Ba2CoGa4Sn2 [Pmmm, No. 47] was studied in ML-DFT-r2SCAN, where its bulk resistivity at room temperature equals 67 uOhm cm. a MnZn/a-HfO2 gate stack was studied in ML-DFT-r2SCAN (remark: a learned potential made the glass; this method failed a lab check), where its WF_eff equals 3.80 eV. a crystalline ZrN/a-ZrO2 gate stack was studied in ML-DFT-r2SCAN (remark: a learned potential made the glass), where its rigid work of separation equals 2.61 J m⁻². Within ML-r²SCAN+rVV10 with HSE06 band edges, W(110) on BaF2(111) (fluorite structure) is found to have an n-type Schottky barrier of 2.89 eV. Migration of the O vacancy in Sn4SiO10 [P2_1, No. 4] (ion charge: 2, path: the easiest) was studied in ML-r²SCAN+rVV10 on a learned potential's paths, where its migration energy barrier equals 1.14 eV. Al2Ga2CoCu2Ir [Cmm2, No. 35] was studied in ML-DFT-r2SCAN, where its heat of formation equals -0.36 eV per atom. Within ML-r²SCAN+U and HSE06, CrSO4·3H2O [Cc, No. 9] is found to have an ion-clamped dielectric constant of 2.41. amorphous Fe43P38Sc19 was studied in ML-DFT-r2SCAN (remark: a learned potential made the glass; the modulus is about 15% above a fully relaxed glass's), where its Young's modulus (Y) equals 134 GPa. the Ta(110)/thortveitite-structured Sc2Si2O7(111) interface was studied in ML-r²SCAN+rVV10 with HSE06 band edges, where its n-type Schottky barrier equals 1.85 eV. Within ML-DFT-r2SCAN, Fe58Ir22Ni16Cu4 metallic glass (at.%) (remark: a learned potential made the glass) is found to have a mass density of 11.13 g/cm3. the C49-TiSi2/AlGaAs2(001) metal-semiconductor junction was studied in ML-DFT-r2SCAN, where its interface energy per unit area equals 0.77 J m⁻². Within ML-DFT-r2SCAN, a crystalline Mo3ZrN4/a-HfO2 gate stack, with 2 O/nm² at the interface (remark: a learned potential made the glass; this method failed a lab check) is found to have a WF_eff of 4.40 eV.